Estimates, from a fitted model

For each compound: ML-estimated band-gap energy [eV]; ML-estimated average atomic volume [Å³ per atom]; ML-estimated formation energy [eV/at.]; ML-estimated thermal conductivity [W/(m K)]
EuTaS4: 1.42, 22, -1.53, 1.68
Mo₂InKO₆: 1.24, 12.5, -2.01, 5.5
In₀.₉₈Ga₀.₀₁As₀.₉₉P₀.₀₂: 0.44, 28, -0.30, 11.6
Mo0.8W0.2Te2: 0.71, 25, -0.27, 11.5
ZnLaCuS₀.₁₅Se₂.₈₅: 1.70, 23, -1.27, 0.87
Rb₂OsBr₅.₉₂Cl₀.₀₈: 1.62, 32, -1.15, 0.54
Fe₅Er₃O₁₂: 1.90, 11.7, -2.60, 5.4
La₁.₈Ti₀.₂O₂.₂₈N₀.₆₆: 2.73, 16.1, -3.18, 2.02
orthorhombic Ag₂BaSiSe₄ (No. 23): 1.79, 26, -0.90, 0.477
Rb₂As₄Pd₃O₁₄: 2.10, 16.0, -1.37, 3.33
CsK2HoCl6: 6.70, 33, -2.46, 0.86
Bi₉Mn₄Mg₉: 0.14, 28, -0.25, 2.03
ordered CdSn₀.₅Si₀.₅P₂: 1.85, 23, -0.24, 5.01
Na₀.₀₃K₀.₉₇Ag₅S₃: 1.28, 22, -0.37, 0.280
NiFe₄CaO₈: 1.84, 11.0, -1.91, 4.94
Ba2SnSe2S2 (P21/m): 2.23, 31, -1.65, 0.97
Ga₁₂AlRb₃As₉P₅: 1.45, 24, -0.49, 1.88
CoCu₂Rb₂Cl₈: 2.06, 25, -1.36, 0.81
Ag₂SiS₂Se: 2.41, 22, -0.45, 0.211
MgAlIn₀.₀₆Ga₀.₉₄Se₄: 3.21, 25, -1.09, 1.67
hexagonal Mg₃LaP₃ (No. 194): 1.16, 23, -1.07, 3.47
Ag0.85Na0.15I: 2.58, 33, -0.48, 0.196
SrGa₂As₂: 0.74, 24, -0.76, 4.14
Eu₀.₆Y₀.₄BiW₂O₉: 3.50, 13.7, -2.45, 1.94
tetragonal Pr₀.₈Lu₀.₂VO₄ (No. 141): 3.41, 14.4, -3.14, 6.3
Pt₂PdBaO₆: 1.17, 13.0, -1.23, 6.0
rhombohedral NiO₀.₇₄F₀.₂₆ (No. 166): 3.70, 9.7, -1.38, 15.1
Mg0.85Mn0.15Ga2Se4: 2.65, 25, -0.94, 2.12
AgHoGeS₄: 2.54, 22, -1.07, 0.92
Li₀.₉Cs₀.₁SbS₂: 1.59, 23, -0.76, 1.32
cubic Hg₅GaInS₈ (No. 216): 1.64, 24, -0.41, 0.69
SrTeAs2O8: 4.10, 14.7, -1.78, 1.64